None of the values below was calculated or measured; each is a machine-learned estimate of what the named method would yield. Some random noise has been added.

The surrogate r2SCAN value of the work of separation (relaxed separated slabs minus the joined interface, per unit area, with the impurity on its preferred side) for MnP-type PtSi(011) covered first with 2.6 Cl atoms per square nanometre and then with Tl(0001) (remark: not checked against measurements) is 0.68 J/m².
The surrogate r2SCAN+rVV10 result for the relaxed separation energy per unit area of an interface holding a sheet density of 4.6e14 B atoms per cm² between Nb(110) and Pb-ended PbTiO3(100) (tetragonal perovskite structure) (remark: this method failed a lab check: a work of adhesion's change between two substrates) is 1.9 J/m².
The surrogate HSE06 functional places the binding energy (neutral pair relative to its separate neutral parts, positive if bound) for SiGe with Ni substituting for Si sitting right next to Ga occupying one Si site at about 0.3 eV.
The surrogate HSE06 value of the neutral-pair binding energy for the 1NN complex of Mn occupying one Ge site with one Mn atom in an interstitial position in germanium is 2.38 eV.
What does surrogate r2SCAN give for the segregation energy per atom (most stable interface position minus a position inside the semiconductor) of Ga occupying one Ge site at the boundary between Ge(111) and a film of Mo3Si (remark: an idealized interface)? -1.1 eV.
For the nearest-neighbour configuration of the Sb_Si substitutional defect and an interstitial Mn atom in silicon, the neutral-state binding energy at the surrogate HSE06 level of theory is 0.44 eV.
In the surrogate r2SCAN description of an interface holding 0.43 ML of Mn between Pb(111) and Nb-ended aluminium diboride-type NbB2(0001) (remark: not checked against measurements), the work of separation (relaxed, with the impurity staying on whichever surface gives the lower energy) is 2.4 J/m².
For the nearest-neighbour pair of Ru on the Si sublattice and an extra Al atom between lattice sites in HfSiO4, surrogate HSE06 gives the complex binding energy (sum of the two neutral formation energies minus that of the neutral pair) as 6.39 eV.
The surrogate r2SCAN result for the work of separation of Fe(110) deposited over C at 1/2 monolayer coverage on O-ended PdCoO2(0001) (delafossite structure) (remark: not checked against measurements) is 2.5 J/m².
Estimated segregation energy (negative when the best interface site is more stable than a site inside the semiconductor) for a single B atom replacing Si at an interface site in the Y5Ge3/Si(111) stack (remark: an idealized interface) (surrogate r2SCAN): -0.9 eV.
Here the film-substrate work of separation (including relaxation, with the impurity remaining on the surface where it is more stable) for the CoAl(110)/V-ended VB2(0001) (aluminium diboride structure) stack with a sheet density of 1.2e15 H atoms per cm² between the layers (remark: not checked against measurements) is given by surrogate r2SCAN as 2.45 J/m².
For one Fe atom in an interstitial position in the first coordination shell of the O interstitial in germanium, surrogate HSE06 gives the association energy (energy released on pairing, with all species neutral) as 0.20 eV.
According to surrogate r2SCAN, the relaxed separation work for the Cu3Au(111)-on-CaF2(111) (fluorite structure) interface carrying H impurities at 1.3e15 cm⁻² (remark: not checked against measurements) equals about 0.1 J/m².
The binding energy that surrogate HSE06 assigns to a pair of adjacent defects in La2O3 comprising a single B interstitial and the Br-on-O substitution (remark: all defects neutral) is about -0.4 eV.
For the impurity-modified work of separation for a film of Tl(0001) on Ti-ended 211 MAX-type Ti2AlC(0001) with N at an areal density of 6.9 nm^-2 at the interface (remark: not checked against measurements), the surrogate r2SCAN value is about 0.8 J/m2.
For a complex of one vacancy and three As and one Te on adjoining lattice sites in germanium, the total binding energy (fully separated minus clustered, neutral charge states throughout) at the surrogate HSE06 level of theory is 7.3 eV.
For Ga on a host lattice site sitting between the Sn (white tin) film and the Ge(001) surface (remark: an idealized interface), the segregation energy (dopant energy at the best interface site minus that inside the semiconductor) at the surrogate r2SCAN level of theory is about -0.42 eV.
